# ML estimates

| Crystal | Space group | Method | Estimated E$_{gap}$ [eV] |
|---|---|---|---|
| AcNa$_{2}$RbBr$_{6}$ | R3 | ML-HSE06 | 5.65 |
| AlSc$_{7}$Y$_{4}$La$_{4}$O$_{24}$ | P1 | ML-HSE06 | 5.95 |
| PdTl$_{3}$F$_{6}$ | P2$_{1}$/c | ML-HSE06 | 2.33 |
| TcS₂Cl₄ | I4̄ | ML-HSE06 with spin-orbit coupling | 2.98 |
| LiSr7Cu16O24 | Pmm2 | ML-HSE06 | 0.67 |
| Mg2Zn3SeS4 | Imm2 | ML-HSE06 | 3.37 |
| Ta2Cd3SO7 | P-1 | ML-HSE06 | 3.21 |
| KAlSe2 | I-42d | ML-GW (G₀W₀@r2SCAN) | 4.62 |
| Cs2LiScF6 | P-3m1 | ML-HSE06 | 9.31 |
| K3LiGe2Co2 | Pnma | ML-HSE06 | 1.39 |
| AlSr$_{2}$LiF$_{8}$ | P$\bar{4}$2$_{1}$m | ML-HSE06 | 9.33 |
| LuCr2HfS6 | R3 | ML-HSE06 | 0.00 |